Formula; Symmetry; Theory; Remark; Result
Cs₃IrS₄O₁₄; #35; ML-r2SCAN and r2SCAN+rVV10; -; static dielectric constant 5.43
MgAl₂GeN₄; #114; ML-r2SCAN; -; bulk modulus K 186 GPa
amorphous silicon aluminum oxynitride (Si₀.₆₆Al₀.₃₄O₀.₇₃₂N₀.₇₃₂); -; ML-r2SCAN+rVV10; a learned potential made the glass; mass density ρm 2.90 g/cc
HgC12F23; P-1; ML-r2SCAN; -; bulk modulus K 9.4 GPa
Sc₆IrCu₅; #65; ML-r2SCAN; -; predicted Eg 0.00 eV
amorphous Fe47B34Si19 oxide; -; ML-r2SCAN with HSE06's shift; "a learned potential made the glass; this method failed a lab check"; predicted Tauc gap 4.40 eV
CaNiSnO(PO₄)₂; #62; ML-HSE06; -; predicted Eg 4.61 eV
Rb₃Ag₂PdBr₉; #164; ML-r2SCAN+rVV10; -; predicted Eg 0.00 eV
a-Nb₀.₅₂Hf₀.₄₈O₂.₂₆; -; ML-r2SCAN+rVV10; a learned potential made the glass; Young's modulus 101 GPa
Mn(HSO₄)₂·H₂O; #14; ML-r2SCAN+U+rVV10; -; electron band mass 0.54 mₑ
MnN₂O₇; #4; ML-r2SCAN+U; without LO-TO splitting; maximum zone-center phonon frequency (no LO-TO splitting) 1541 cm⁻¹
TiSi₂(1 0 1); #139; ML-RPBE; -; C adsorption energy (RPBE) 2.20 eV